Machine-learning estimates, not calculations

estimated HSE06 run on monoclinic HfO2, single As atom replacing Hf as a nearest neighbour of the Hf monovacancy (remark: shallow levels aren't counted) finished: depth of the 0/-3 level below the CBM = 3.89 eV
ML-predicted r2SCAN run on 4H-SiC, As on Si moving with a neighbouring V_Si in charge state +2 finished: hopping barrier for long-range diffusion = 6.09 eV
surrogate HSE06 run on InGaZnO4 in P2/m, Ta replacing a Zn atom beside Mg in place of one Zn atom, an ordered alloy finished: energy lowering upon pairing, Mg_Zn(0) + Ta_Zn(+3) → Mg_Zn–Ta_Zn(+3) = 0.05 eV
ML-estimated HSE06 run on LaAlO3 in R-3c, interstitial Ni diffusion, rhombohedral, charge 0 finished: migration energy = 1.22 eV
surrogate HSE06 run on α-quartz SiO2 in P3221, Be_Si-Zr_Si complex (remark: shallow levels aren't counted) finished: -1/-2 thermodynamic level (from VBM) = 3.33 eV
estimated HSE06 run on θ-Al2O3, Sn at a site normally held by Al paired with the Ca-on-Al substitution at nearest-neighbour distance (remark: shallow levels aren't counted) finished: transition level for 0/-2 relative to the VBM = 5.53 eV
ML-estimated HSE06 run on ZnSe in F-43m, +3 state of interstitial P, zinc-blende finished: diffusion barrier = 1.04 eV
ML-predicted HSE06 run on cubic BN, 1NN complex of one Hf atom in place of a host B atom with Mo at a site normally held by B finished: energy gain upon Hf_B(+1) + Mo_B(+1) → Hf_B–Mo_B(+2) = -0.14 eV
surrogate r2SCAN meta-GGA run on zincblende boron arsenide in F4̄3m, interstitial vanadium diffusion, net charge 0 finished: migration barrier = 2.52 eV
ML-HSE06 run on zinc-blende InP in F-43m, complex of an As_P substitution and a Re_In substitution finished: stabilization energy of the pair in As_P(0) + Re_In(+2) → As_P–Re_In(+2) = 0.16 eV
ML-HSE06 run on HfZrO4 in Pc, P on Zr's site next to interstitial Li, an ordered alloy finished: binding energy (positive if they attract) (P_Zr(-3) + Li_i(+1) → P_Zr–Li_i(-2)) = 1.47 eV
ML-predicted HSE06 run on wurtzite GaN in P63mc, La_Ga-S_N complex finished: binding energy (positive if they attract) (Fermi level at mid-gap) = -0.11 eV
ML-estimated HSE06 run on zinc-blende ZnS, Sn_Zn-K_i pair finished: binding energy with the Fermi level at the conduction band's bottom = 1.02 eV
ML-estimated HSE06 run on beta-Si3N4 in P63/m, nearest-neighbor pair of a vacant Si site and I on the N site (remark: shallow levels aren't counted) finished: location of ε(0/-2) above the valence band edge = 3.17 eV
ML-estimated r2SCAN run on BeO in P63mc, Au_int carrying total charge 0, wurtzite finished: activation energy for migration = 0.92 eV
ML-HSE06 run on wurtzite ZnO, first-neighbour pair formed by Sc occupying one Zn site and substitutional F on the O site finished: complex binding energy with E_F at mid-gap = -0.66 eV
ML-r2SCAN run on litharge-type SnO, C in interstitial configuration carrying total charge +2 finished: activation energy for migration = 1.07 eV
ML-predicted HSE06 run on cubic AlAs, O on As's site next to interstitial N finished: complex binding energy, O_As(-1) + N_i(-1) → O_As–N_i(-2) = 0.67 eV
surrogate HSE06 run on bulk 2H-WS2, complex of the Zr-on-W substitution and the Hf_W substitutional defect at nearest-neighbour separation finished: binding energy (positive if they attract) (between neutral defects) = 0.25 eV
ML-predicted HSE06 run on tetragonal SrTiO3, N on O's site next to Y on Sr's site (remark: shallow levels aren't counted) finished: transition level above valence band (+6/+5) = 1.1 eV
ML-estimated HSE06 run on ZB GaAs, C occupying one As site and substitutional Ga on the As site on neighbouring sites finished: binding energy (positive if they attract) (C_As(-1) + Ga_As(-2) → C_As–Ga_As(-3)) = -0.47 eV
estimated HSE06 run on MgO in Fm-3m, 1NN complex of the Br-on-O substitution with Nb occupying one Mg site (remark: shallow levels aren't counted) finished: E(+2/+1) − E_VBM = 4.7 eV
ML-predicted HSE06 run on fluorite CaF2, nearest-neighbor pair of Br in place of one F atom and Al replacing a Ca atom finished: complex binding energy for total charge +2 = 0.61 eV
estimated HSE06 run on monoclinic Ga2O3, substitutional W on the Ga sublattice next to interstitial H finished: binding energy for E_F pinned at the conduction band's bottom = 0.11 eV
ML-HSE06 run on zinc-blende SiGe in F-43m, one Nb atom in place of a host Ge atom in the first coordination shell of Bi substituting for Si, an ordered alloy (remark: shallow levels aren't counted) finished: +2/+1 thermodynamic level (from VBM) = 0.36 eV
ML-predicted HSE06 run on cubic diamond (C), Y on a lattice site neighboring vanadium at an interstitial site finished: Eb (energy cost of separating the pair) for (Y_C-vanadium_i)^-1 formed from Y_C^-1 + vanadium_i^0 = 2.09 eV
estimated HSE06 run on silicon, Se on Si's site next to interstitial H finished: equilibrium binding energy at the valence band's top = 0.33 eV
ML-estimated HSE06 run on bixbyite Sc2O3, substitutional Re on the Sc site directly beside an interstitial C atom finished: binding energy of the neutral pair = 2.24 eV
ML-HSE06 run on rutile GeO2 in P42/mnm, complex of a F atom occupying an O site and Ta substituting for Ge (remark: shallow levels aren't counted) finished: +2/0 level relative to the VBM = 3.66 eV
surrogate r2SCAN run on Cu2O in Pn-3m, interstitial Hf atoms with charge +1, cuprite finished: hopping barrier for long-range diffusion = 0.77 eV
ML-predicted HSE06 run on wurtzite AlN, 1NN complex of Y substituting for Al with Sc on the Al sublattice (remark: shallow levels aren't counted) finished: transition level above valence band (+1/0) = 0.17 eV
estimated HSE06 run on CdTe in F-43m, interstitial Co diffusion, zinc-blende, charge +2 finished: diffusion barrier = 0.54 eV